Estimated by a model fitted to DFT

Task: estimate the ML-r2SCAN+rVV10 result for Ta3AlC2(0001) grown on AlNbO4(001) (remark: this method failed a lab check: work of separation).
Answer: separation work 2.05 J/m^2

Q: What does ML-r2SCAN+rVV10 give for Pd(001) in contact with HfSi2(101) (remark: this method has passed no lab check, and failed one on pairs that react)?
A: The ideal work of separation (W_sep) is 4.41 J/m^2.

Task: estimate the ML-r2SCAN+rVV10 result for P-3m1 ZrTe2(0001) on P4/mcc NbTe4(100).
Answer: separation work 0.29 J/m^2

Q: What does ML-r2SCAN+rVV10 give for Hf5Ge3(10-10) grown on CaHCl(001) (remark: this method failed a lab check: work of separation)?
A: The separation work is 0.61 J/m^2.

Q: What does ML-r2SCAN+rVV10 give for VNi3(112) grown on NbPd3(112)?
A: The separation work is 4.37 J/m^2.

Task: estimate the ML-r2SCAN+rVV10 result for Cu2CdGeS4(010) grown on YOF(0001).
Answer: separation work 0.45 J/m^2

Task: estimate the ML-r2SCAN+rVV10 result for Pm-3m LaMg(111) on Fm-3m HfO2(111) (remark: this method failed a lab check: work of separation).
Answer: separation work 1.48 J/m^2

Task: estimate the ML-r2SCAN+rVV10 result for rhombohedral MoS2(0001) grown on CaCd2P2(0001).
Answer: separation work 0.47 J/m^2

Q: What does ML-r2SCAN+rVV10 give for YbHg(100) grown on SiO2(001) (P41212) (remark: this method failed a lab check: work of separation)?
A: The separation work is 2.91 J/m^2.

Task: estimate the ML-r2SCAN+rVV10 result for Im-3m Na(100) on I41md NbP(101).
Answer: separation work 1.65 J/m^2

Task: estimate the ML-r2SCAN+rVV10 result for CoAl(110) in contact with LaGaO3(010) (remark: this method failed a lab check: a work of adhesion's change between two substrates).
Answer: ideal work of separation (W_sep) 2.34 J/m^2

Task: estimate the ML-r2SCAN+rVV10 result for Pnma YF3(101) on P-3m1 Nd2O3(0001).
Answer: separation work 1.06 J/m^2

Q: What does ML-r2SCAN+rVV10 give for Ir2Si(010) grown on Cu2ZnSnS4(001) (remark: this method failed a lab check: work of separation)?
A: The separation work is 1.76 J/m^2.

Task: estimate the ML-r2SCAN+rVV10 result for NbC(100) grown on BP(110) (remark: this method failed a lab check: work of separation).
Answer: separation work 1.3 J/m^2

Q: What does ML-r2SCAN+rVV10 give for Pm-3m Pd3Sn(110) on Pm-3m PrCd(100)?
A: The separation work is 3.71 J/m^2.

Task: estimate the ML-r2SCAN+rVV10 result for Ca(111) grown on Ni3Ge(111).
Answer: separation work 2.57 J/m^2